Machine-learning estimates, not calculations

[surrogate r²SCAN+rVV10] tetragonal Ta₂Ni(211) with a cubic Cu₃Au(100) overlayer: W_sep = 4.43 J/m^2